{"formula": "Tc4FeSi3", "sg": "C2/m, No. 12", "xc": "ML-r2SCAN", "ΔEf [eV atom⁻¹]": -0.35}